Output of a DFT surrogate for possibly hypothetical materials (not simulated directly):

TaCa28Sr7Sb15 (100) in Fmm2, orthorhombic was studied in ML-DFT-r2SCAN, where its surface formation energy equals 0.56 J/m².